# Learned estimates of DFT results

Calculations on CrCeH₂I₄ in No. 187 with ML-r²SCAN+rVV10 shifted to the HSE06 gap yield a threshold energy for direct absorption of 10 per micrometer of 3.18 eV.

Calculations on In₅Cu₂La in No. 71 with ML-r²SCAN yield an imaginary dielectric function ε_2 (interband only) at 3 eV of 14.9.

With ML-r²SCAN+U shifted to the HSE06 gap, we obtain for Fe₁₂In₄S₁₂I₃Br₉ in No. 2 an optical birefringence (λ → ∞) of 0.177.

With ML-r²SCAN+rVV10 with HSE06 band edges, we obtain for a Ba₂PbO₄(001) [I4/mmm]/Ag₂BaGeS₄(100) [I-42m] heterostructure an E_c(film) - E_c(substrate) of -0.57 eV.

Calculations on the neutral v_O defect in IrCaSbO₅ in No. 15 with ML-r²SCAN yield a vacancy-induced Δμ_tot of 0.005 μB.

With ML-r²SCAN+rVV10, we obtain for MgSb₂Se₄ in No. 4 a total magnetic moment per atom of 0.000 μB/atom.

With ML-r²SCAN, we obtain for Al₄C₃ in No. 220 a width of the widest forbidden frequency range between phonon bands of 19 cm-1.

With ML-r²SCAN, we obtain for RhYSc in No. 11 a lowest plasmon energy of 12.0 eV.